Properties predicted by machine learning for materials that may not exist:

## Ag$_{3}$SrGe [P4/nmm]
ML-DFT (r2SCAN) results
imaginary part of the interband dielectric function at 3 eV: 6.26

## Hf$_{4}$AlC$_{2}$Zn [P-6m2]
ML-DFT (r2SCAN) results
imaginary dielectric function ε$_{2}$(633 nm): 11.6